Machine-learning estimates, not calculations

Q: What does ML-estimated r2SCAN+rVV10 give for a cubic LaPb3 (100)/rhombohedral KLaTe2 (10-14) junction (remark: this method failed a lab check: work of separation)?
A: The work of interfacial separation is 0.97 J/m^2.

Task: estimate the ML-estimated r2SCAN+rVV10 result for a tetragonal CdSnP2 (110)/tetragonal Si3Ge (210) [diamond structure (310)] junction.
Answer: work of interfacial separation 1.97 J/m^2

Task: estimate the ML-estimated r2SCAN+rVV10 result for a cubic Laves phase MgCu2 (111)/orthorhombic Ag2BaSnSe4 (010) junction (remark: this method failed a lab check: work of separation).
Answer: work of interfacial separation 1.38 J/m^2

Task: estimate the ML-estimated r2SCAN+rVV10 result for a cubic SrMg (110)/tetragonal Pb2ZrTiO6 (100) [perovskite (110)] junction (remark: this method failed a lab check: work of separation).
Answer: work of interfacial separation 2.34 J/m^2